1. ML MoTe2 in contact with Pt(100): ML-r2SCAN+rVV10 with HSE06 band edges (remark: this method failed a lab check) electron injection barrier 0.82 eV